Estimates for ideal, clean interfaces

α-V3S(100) on orthorhombic Nb3B4(001) by ML-r²SCAN+rVV10 -> work of separation per unit area 4.7 J/m^2